Machine-learning estimates, not calculations

## sapphire (Al2O3), Cu in place of one Al atom next to F at an O site
estimated HSE06 results
remark: shallow levels aren't counted
0/-1 level relative to the VBM: 3.43 eV

## quartz-type GeO2, nearest-neighbor pair of Li replacing a Ge atom and a Ca atom occupying a Ge site
ML-HSE06 results
remark: shallow levels aren't counted
+1/0 ionization level above the VBM: 1.58 eV

## germanium, P-on-Ge substitution in the first coordination shell of the Fe_i defect
estimated HSE06 results
remark: shallow levels aren't counted
thermodynamic charge transition level (+2/+1) from the valence band: 0.14 eV

## diamond cubic Si, Ag_Si-Li_i pair
ML-estimated HSE06 results
remark: shallow levels aren't counted
ε(0/-1) above the valence band maximum: 0.77 eV

## HfO2 in Pca21, 1NN complex of one In atom in place of a host Hf atom with the Te_O substitutional defect
surrogate HSE06 results
remark: shallow levels aren't counted
transition level above valence band (+7/+5): 0.59 eV

## zircon-type ZrSiO4, As_Si substitution paired with an Y atom occupying a Zr site
ML-estimated HSE06 results
remark: shallow levels aren't counted
transition level for 0/-2 relative to the VBM: 4.86 eV

## rhombohedral LaAlO3, boron on the lanthanum site next to molybdenum at an aluminum site
estimated HSE06 results
remark: shallow levels aren't counted
-2/-3 charge-state transition energy above the VBM: 4.84 eV

## 4H-SiC in P63mc, vanadium (V, which isn't a vacancy) on Si's site next to interstitial Co
surrogate HSE06 results
remark: shallow levels aren't counted
transition level above valence band (+2/+1): 0.66 eV

## bulk 2H-MoS2, Sn on the Mo site beside substitutional I on the S sublattice
estimated HSE06 results
remark: shallow levels aren't counted
0/-1 charge-state transition energy above the VBM: 0.2 eV

## ZB GaAs, As replacing a Ga atom next to a F interstitial
surrogate HSE06 results
remark: shallow levels aren't counted
energy of the 0/-1 transition above the valence band top: 0.99 eV

## C in Fd-3m, Bi on C's site next to Pd on C's site
estimated HSE06 results
remark: shallow levels aren't counted
-1/-2 level relative to the VBM: 5.27 eV

## In0.5Ga0.5As, with In and Ga in alternate (001) planes (the real alloy is mostly random), Al on In's site next to interstitial Ni
ML-predicted HSE06 results
remark: shallow levels aren't counted
transition level above valence band (+2/+1): 0 eV